{"formula": "hexagonal Cs2Se2", "sg": "P-62m", "xc": "ML-r²SCAN+rVV10 and r²SCAN", "maximum effective transverse piezoelectric stress constant of a clamped thin film [C m⁻²]": 0.051}
{"formula": "monoclinic Ag3TiF7", "sg": "Cm", "xc": "ML-r²SCAN", "maximum effective transverse piezoelectric stress constant of a clamped thin film [C m⁻²]": 1.07}
{"formula": "orthorhombic CaB5O7F3", "sg": "Cmc21", "xc": "ML-r²SCAN", "maximum effective transverse piezoelectric stress constant of a clamped thin film [C m⁻²]": 0.256}
{"formula": "orthorhombic Ba3Pb2(BO3)3I", "sg": "C2221", "xc": "ML-r²SCAN", "maximum effective transverse piezoelectric stress constant of a clamped thin film [C m⁻²]": 0.142}
{"formula": "tetragonal AgInSiTe4", "sg": "I-4", "xc": "ML-r²SCAN+rVV10 and r²SCAN", "maximum effective transverse piezoelectric stress constant of a clamped thin film [C m⁻²]": 0.183}
{"formula": "orthorhombic ordered In0.2Al0.8P", "sg": "Imm2", "xc": "ML-r²SCAN", "maximum effective transverse piezoelectric stress constant of a clamped thin film [C m⁻²]": 0.0320}
{"formula": "monoclinic InSbTe", "sg": "Cm", "xc": "ML-r²SCAN+rVV10 and r²SCAN", "maximum effective transverse piezoelectric stress constant of a clamped thin film [C m⁻²]": 0.243}
{"formula": "monoclinic Pb2V3O9", "sg": "Cc", "xc": "ML-r²SCAN+U and HSE06", "maximum effective transverse piezoelectric stress constant of a clamped thin film [C m⁻²]": 0.70}
{"formula": "orthorhombic AsSbO5", "sg": "P212121", "xc": "ML-r²SCAN", "maximum effective transverse piezoelectric stress constant of a clamped thin film [C m⁻²]": 0.077}
{"formula": "ScTeCl", "sg": "P63mc", "xc": "ML-r²SCAN+rVV10 and r²SCAN", "maximum effective transverse piezoelectric stress constant of a clamped thin film [C m⁻²]": 0.133}
{"formula": "orthorhombic Hg2YGaO5", "sg": "Cmc21", "xc": "ML-r²SCAN", "maximum effective transverse piezoelectric stress constant of a clamped thin film [C m⁻²]": 0.70}
{"formula": "rhombohedral YSbMg2O6", "sg": "R3", "xc": "ML-r²SCAN", "maximum effective transverse piezoelectric stress constant of a clamped thin film [C m⁻²]": 0.60}
{"formula": "monoclinic BaZnTeSe", "sg": "Cc", "xc": "ML-r²SCAN+rVV10 and r²SCAN", "maximum effective transverse piezoelectric stress constant of a clamped thin film [C m⁻²]": 0.57}
{"formula": "CsRbPdS2", "sg": "Imm2", "xc": "ML-r²SCAN+rVV10 and r²SCAN", "maximum effective transverse piezoelectric stress constant of a clamped thin film [C m⁻²]": 0.120}
{"formula": "rhombohedral BaSr2Mg2HgSe3S3", "sg": "R3m", "xc": "ML-r²SCAN+rVV10 and r²SCAN", "maximum effective transverse piezoelectric stress constant of a clamped thin film [C m⁻²]": 0.49}
{"formula": "monoclinic CdZnTePo", "sg": "Cc", "xc": "ML-r²SCAN+rVV10 and r²SCAN", "maximum effective transverse piezoelectric stress constant of a clamped thin film [C m⁻²]": 0.066}
{"formula": "tetragonal Hg2CdBeS4", "sg": "I-42m", "xc": "ML-r²SCAN", "maximum effective transverse piezoelectric stress constant of a clamped thin film [C m⁻²]": 0.61}
{"formula": "monoclinic arsenic dioxide", "sg": "Cm", "xc": "ML-r²SCAN+rVV10 and r²SCAN", "maximum effective transverse piezoelectric stress constant of a clamped thin film [C m⁻²]": 0.64}
{"formula": "Zr2FePdBi2", "sg": "I-42d", "xc": "ML-r²SCAN", "maximum effective transverse piezoelectric stress constant of a clamped thin film [C m⁻²]": 1.67}
{"formula": "Ni2BeO3", "sg": "Cmc21", "xc": "ML-r²SCAN", "maximum effective transverse piezoelectric stress constant of a clamped thin film [C m⁻²]": 1.30}
{"formula": "orthorhombic La5Mo2O12", "sg": "Pmn21", "xc": "ML-r²SCAN+U and HSE06", "maximum effective transverse piezoelectric stress constant of a clamped thin film [C m⁻²]": 0.268}
{"formula": "triclinic ZnGa4As4Te", "sg": "P1", "xc": "ML-r²SCAN", "maximum effective transverse piezoelectric stress constant of a clamped thin film [C m⁻²]": 0.194}
{"formula": "monoclinic Cd2Zn2TeS3", "sg": "C2", "xc": "ML-r²SCAN+rVV10 and r²SCAN", "maximum effective transverse piezoelectric stress constant of a clamped thin film [C m⁻²]": 0.221}
{"formula": "rhombohedral AsV2TeO6", "sg": "R3", "xc": "ML-r²SCAN+U and HSE06", "maximum effective transverse piezoelectric stress constant of a clamped thin film [C m⁻²]": 1.15}
{"formula": "monoclinic Li2Ga2TeSe3", "sg": "C2", "xc": "ML-r²SCAN", "maximum effective transverse piezoelectric stress constant of a clamped thin film [C m⁻²]": 0.139}
{"formula": "monoclinic Zn7GeAs16", "sg": "P21", "xc": "ML-r²SCAN", "maximum effective transverse piezoelectric stress constant of a clamped thin film [C m⁻²]": 0.126}
{"formula": "monoclinic C16H18O8Zn", "sg": "C2", "xc": "ML-r²SCAN", "maximum effective transverse piezoelectric stress constant of a clamped thin film [C m⁻²]": 0.137}
{"formula": "BeGa4As4S", "sg": "R3m", "xc": "ML-r²SCAN", "maximum effective transverse piezoelectric stress constant of a clamped thin film [C m⁻²]": 0.204}
{"formula": "monoclinic bismuth disulfide", "sg": "P21", "xc": "ML-r²SCAN+rVV10 and r²SCAN", "maximum effective transverse piezoelectric stress constant of a clamped thin film [C m⁻²]": 0.168}
{"formula": "orthorhombic Sc3FeO6", "sg": "Fdd2", "xc": "ML-r²SCAN", "maximum effective transverse piezoelectric stress constant of a clamped thin film [C m⁻²]": 0.305}
{"formula": "orthorhombic Sr4Si3O10", "sg": "Fmm2", "xc": "ML-r²SCAN", "maximum effective transverse piezoelectric stress constant of a clamped thin film [C m⁻²]": 0.47}
{"formula": "orthorhombic C3H5NO2SeZn", "sg": "P212121", "xc": "ML-r²SCAN+rVV10 and r²SCAN", "maximum effective transverse piezoelectric stress constant of a clamped thin film [C m⁻²]": 0.089}